Rough figures, taken from calculations and perturbed at random

approximate HSE06 predicts that a vacancy of W next to interstitial H in 2H-WSe2 has a neutral-state association energy of 1.5 eV.